Estimates for ideal, clean interfaces

Q: What does surrogate r2SCAN+rVV10 give for antiperovskite Ti₃AlC(100)/orthorhombic PbBr₂(100) (remark: this method failed a lab check: work of separation)?
A: The ideal work of separation (W_sep) is 1.08 J/m^2.

Q: What does surrogate r2SCAN+rVV10 give for TaN(101̄0) [P6̄m2]/cubic Ag₂O(100) (remark: this method failed a lab check: work of separation)?
A: The ideal work of separation (W_sep) is 1.74 J/m^2.

Task: estimate the surrogate r2SCAN+rVV10 result for tetragonal Hf₃Ge₂(100)/D88 Ti₅Si₃(101̄0).
Answer: ideal work of separation (W_sep) 3.62 J/m^2

Task: estimate the surrogate r2SCAN+rVV10 result for Cmcm ZrSi(001) on Fm-3m MgSe(100) (remark: this method failed a lab check: work of separation).
Answer: ideal work of separation (W_sep) 0.86 J/m^2

Q: What does surrogate r2SCAN+rVV10 give for hexagonal Cd(0001)/hexagonal Tb(0001)?
A: The ideal work of separation (W_sep) is 1.95 J/m^2.

Q: What does surrogate r2SCAN+rVV10 give for the CaO(001) (rock salt structure)/Os(0001) interface (remark: this method failed a lab check: a work of adhesion's change between two substrates)?
A: The separation work is 0.98 J/m^2.

Task: estimate the surrogate r2SCAN+rVV10 result for tetragonal MnGa(001)/hexagonal Nb₂AlC(101̄0).
Answer: ideal work of separation (W_sep) 3 J/m^2

Task: estimate the surrogate r2SCAN+rVV10 result for cubic BaZrO₃(100)/cubic MgAl₂O₄(100).
Answer: ideal work of separation (W_sep) 2.05 J/m^2

Task: estimate the surrogate r2SCAN+rVV10 result for Pbcn W2C(010) on P-31m PbSb2O6(11-20) (remark: this method failed a lab check: work of separation).
Answer: ideal work of separation (W_sep) 3.9 J/m^2

Q: What does surrogate r2SCAN+rVV10 give for orthorhombic Sr₂Ta₂O₇(010)/orthorhombic KCuO₂(110)?
A: The ideal work of separation (W_sep) is 0.66 J/m^2.

Task: estimate the surrogate r2SCAN+rVV10 result for Zr(0001) on Ta2B(101) (CuAl2 structure) (remark: this method has passed no lab check, and failed one on pairs that react).
Answer: separation work 4.46 J/m^2

Task: estimate the surrogate r2SCAN+rVV10 result for tetragonal Ti₅Te₄(110)/B2 HoMg(100).
Answer: ideal work of separation (W_sep) 1.72 J/m^2

Task: estimate the surrogate r2SCAN+rVV10 result for Pm-3m HoTl(110) on Pnma NaMgF3(010) (remark: this method failed a lab check: work of separation).
Answer: ideal work of separation (W_sep) 0.9 J/m^2

Q: What does surrogate r2SCAN+rVV10 give for orthorhombic Sr₃GeO(001)/cubic YN(100)?
A: The ideal work of separation (W_sep) is 0.57 J/m^2.

Q: What does surrogate r2SCAN+rVV10 give for Ga(010) on GeO2(100) (rutile structure) (remark: this method failed a lab check: a work of adhesion's change between two substrates)?
A: The separation work is 1.06 J/m^2.

Task: estimate the surrogate r2SCAN+rVV10 result for hexagonal Si₃N₄(112̄0)/monoclinic As₂Te₃(201).
Answer: ideal work of separation (W_sep) 0.95 J/m^2

Q: What does surrogate r2SCAN+rVV10 give for cubic FeNi₃(100)/cubic FeS₂(100) (remark: this method failed a lab check: work of separation)?
A: The ideal work of separation (W_sep) is 2.69 J/m^2.

Q: What does surrogate r2SCAN+rVV10 give for tetragonal Mo₅Si₃(110)/hexagonal Zr₅Al₃C(101̄0)?
A: The ideal work of separation (W_sep) is 3.68 J/m^2.

Q: What does surrogate r2SCAN+rVV10 give for fcc Pb(111)/cubic ZrO₂(111) (remark: this method failed a lab check: work of separation)?
A: The ideal work of separation (W_sep) is 0.59 J/m^2.

Task: estimate the surrogate r2SCAN+rVV10 result for hexagonal GaS(0001)/hexagonal BeO(112̄0).
Answer: ideal work of separation (W_sep) 0.3 J/m^2

Task: estimate the surrogate r2SCAN+rVV10 result for tetragonal YSi₂(101)/orthorhombic Ru₂Si(001).
Answer: ideal work of separation (W_sep) 3.49 J/m^2

Task: estimate the surrogate r2SCAN+rVV10 result for Ba(110) on HfSiO4(101) (zircon structure) (remark: this method failed a lab check: a work of adhesion's change between two substrates).
Answer: separation work 1.39 J/m^2

Task: estimate the surrogate r2SCAN+rVV10 result for fcc Ac(110)/bcc Mo(111).
Answer: ideal work of separation (W_sep) 2.88 J/m^2

Q: What does surrogate r2SCAN+rVV10 give for hexagonal Be(0001)/413 MAX phase AlTi₄N₃(0001)?
A: The ideal work of separation (W_sep) is 4.63 J/m^2.

Q: What does surrogate r2SCAN+rVV10 give for fcc Rh(111)/cubic Ta₃Al₂C(110)?
A: The ideal work of separation (W_sep) is 5.26 J/m^2.

Task: estimate the surrogate r2SCAN+rVV10 result for the KMgF₃(110) (cubic perovskite structure)/Ag(111) interface (remark: this method failed a lab check: a work of adhesion's change between two substrates).
Answer: separation work 0.42 J/m^2

Task: estimate the surrogate r2SCAN+rVV10 result for cubic LaMg₂(111)/hexagonal WS₂(0001) (remark: this method failed a lab check: work of separation).
Answer: ideal work of separation (W_sep) 1.11 J/m^2

Task: estimate the surrogate r2SCAN+rVV10 result for P63/mmc PtSn(10-11) on Fm-3m PbTe(111) (remark: this method failed a lab check: work of separation).
Answer: ideal work of separation (W_sep) 1.1 J/m^2

Q: What does surrogate r2SCAN+rVV10 give for Rh(001) on Li2CO3(001) (zabuyelite structure) (remark: this method failed a lab check: a work of adhesion's change between two substrates)?
A: The separation work is 0.69 J/m^2.

Task: estimate the surrogate r2SCAN+rVV10 result for tetragonal Ta₃B₂(100)/monoclinic Cu₂SnS₃(010) (remark: this method failed a lab check: work of separation).
Answer: ideal work of separation (W_sep) 3.14 J/m^2

Task: estimate the surrogate r2SCAN+rVV10 result for Fm-3m LaMg3(110) on P-31m Ta2N(10-10).
Answer: ideal work of separation (W_sep) 2.94 J/m^2

Q: What does surrogate r2SCAN+rVV10 give for monoclinic Hf₂Te(100)/hexagonal Re(101̄1)?
A: The ideal work of separation (W_sep) is 3.31 J/m^2.